Estimates, from a fitted model

# ML-estimated stiffness coefficient C12 [GPa]
Gd$_{3}$Co$_{29}$Si$_{4}$O$_{10}$, 120
Tb$_{0.85}$Ce$_{0.15}$, 24.9
YPdBC, 107
Fe$_{0.9}$Ni$_{0.1}$, 128
BaCsF$_{3}$, 23.2
HfO$_{12}$ [Fm-3m, No. 225], 22.0
Mn$_{3}$P$_{7}$, 46.4
SmAlCa, 23.2
MgPbO$_{3}$, 111
RbCr$_{7}$O$_{12}$, 120
Sr(HO)2, 29.1
F$_{2}$, 3.57
S$_{0.91}$NiCu$_{0.09}$, 86
GdSeF, 65
Ba$_{3}$MgP$_{2}$O$_{9}$ [Pm-3m, No. 221], 71
Ne$_{0.5}$Tc$_{0.5}$, 66
GdRu$_{2}$Cu$_{2}$, 109
Rb7Pd3I19, 11.6
Nb$_{0.7}$Mo$_{0.3}$ [Im-3m, No. 229], 145
IrB2, 197
Pd$_{0.42}$Rh$_{0.58}$, 172
Yb$_{0.9}$Lu$_{0.1}$, 15.0
BaPbClF$_{3}$, 29.4
Y$_{2}$C$_{2}$O$_{7}$, 65
Rb2LaAgBr6, 13.7
KCaF3 [Pm-3m], 22.1
CrNiRuGe [F-43m], 184
Sr0.2Ta3.8C2.68, 135
ErPt2B2C, 182
Rb$_{2}$NaBiCl$_{6}$, 12.2
KCsCl$_{2}$, 7.9
Zn2Si, 47.4